Formula, Space group, System, Method, Remark, Result
CaCu₂GaS₄, I4̄2m, -, ML-r²SCAN+D4, -, bulk modulus B0 70 GPa
"amorphous Nb–Bi–Si (80 at.% Nb, 9 at.% Bi and 11 at.% Si)", -, -, ML-r²SCAN+rVV10, a learned potential made the glass, tensile modulus 120 GPa
Mn7Fe8Co8Sn7, Immm, -, ML-DFT (r2SCAN), -, Drude plasma frequency 3.58 eV
"amorphous K-Hf-Y-O-N (cation ratio K:Hf:Y = 50:40:10, N/(N+O) = 0.07)", -, -, ML-DFT (r2SCAN), a learned potential made the glass, DC dielectric constant 12.8
Zn₃TeO₂ (010) surface, Cc, -, ML-DFT (r2SCAN), -, surface formation energy 0.48 J/m^2
BaNd₃B₄C₈ (201̄) surface, C2/m, -, ML-DFT (r2SCAN), -, WF 2.61 eV
CrIn₇Si₃, R3̄m, -, ML-DFT (r2SCAN), -, bulk modulus B0 53 GPa
NbMn₆Si₆, P6/mmm, -, ML-DFT (r2SCAN), -, Drude plasma frequency 2.09 eV
amorphous Ge58Al42 oxide, -, -, ML-r²SCAN+rVV10, a learned potential made the glass, tensile modulus 86 GPa
amorphous H40Mg38Zr19B3 oxide, -, -, ML-r²SCAN+rVV10, a learned potential made the glass, density (d) 3.67 g/cm³
Hf₄NaIr₂, R3̄m, -, ML-DFT (r2SCAN), -, Drude plasma frequency 3.31 eV
Sr3N, R-3c, -, ML-DFT (PBEsol), -, shear elastic modulus 10.2 GPa
amorphous Tm₀.₅Ca₀.₅O₀.₉₁N₀.₂₃/4H-SiC interface, -, -, ML-r²SCAN with hybrid band edges, a learned potential made the glass; this method failed a lab check; 4f levels left out, conduction band offset (Tm₀.₅Ca₀.₅O₀.₉₁N₀.₂₃ relative to 4H-SiC) -0.42 eV
amorphous Si₀.₄₈Sr₀.₃₅Al₀.₁₇Ox, -, -, ML-r²SCAN with HSE06's shift, a learned potential made the glass; this method failed a lab check, predicted Tauc-plot optical bandgap 6.12 eV
W₂Pd₂BeSi, Cmcm, -, ML-DFT (r2SCAN), -, shear elastic modulus 112 GPa
Mg₂Al₆In₉SbN₁₈, P1̄, O substitutional on N (ON), ML-hybrid DFT (HSE06), further charges may be stable, E(1+/0) - E_VBM 2.20 eV
PbTiO₃–K₀.₅Ag₀.₅NbO₃ heterointerface on a (001) Ba₀.₅Pb₀.₅Zr₀.₅Ge₀.₅O₃ substrate, -, -, an ML model of a dielectric-dependent hybrid with spin–orbit coupling, this method failed a lab check, band offset CBM(K₀.₅Ag₀.₅NbO₃) − CBM(PbTiO₃) -0.36 eV
Na2YScS4, C2/m, at 300 K, ML-DFT (r2SCAN), -, phonon thermal conductivity of the isotopically pure crystal 3.4 W/m-K
LuTi₃Cu₃₁Ge (110) surface, F4̄3m, -, ML-DFT (r2SCAN), -, surface formation energy 1.72 J/m^2
PdTe₂O₅, C2/c, -, ML-r²SCAN+rVV10, -, conduction-band effective mass 1.81 m_0
La₆Sc₂Al₁₈Co₃, P4/mmm, -, ML-DFT (r2SCAN), -, bulk modulus B0 77 GPa
TiAl(101) on Ti-terminated Ti₂SnC(0001), -, -, ML-r²SCAN+rVV10, this method failed a lab check, W_sep 4.07 J/m^2
TiVGeC, P-6m2, (10-10) surface, ML-DFT (r2SCAN), -, surface formation energy 1.79 J/m^2
Mg₂ZrTeO₆, R3̄, -, ML-DFT (r2SCAN), -, average linear thermal expansion coefficient at 300 K 8.3 ppm/K